A fitted model's guesses

We ran ML-r2SCAN shifted to the HSE06 gap on NZP-type KZr2(AsO4)3 and found that its direct absorption coefficient at 589 nm is 0 per μm.

When barium strontium oxide (Ba2Sr7O9) in P-62c is calculated with ML-r2SCAN shifted to the HSE06 gap, the direct absorption coefficient at 589 nm is 0 per μm.

When LiCr(SO4)2 in C2/m is calculated with ML-r2SCAN+U shifted to the HSE06 gap, the direct absorption coefficient at 589 nm is 0 per μm.

When Sr5NpTa3PN11 in Cm is calculated with ML-r2SCAN shifted to the HSE06 gap, the direct absorption coefficient at 589 nm is 3 per μm.